crystal  space group  system  functional  ionisation energy [eV]
Ra₄Ta₂O₉  P6₃/m  (0001) slab, from the bulk band edges  ML-r2SCAN  3.34
RbZn(HPO4)(H2PO4)·H2O  P-1  (01-1) surface, from the bulk band edges  ML-HSE06  8.24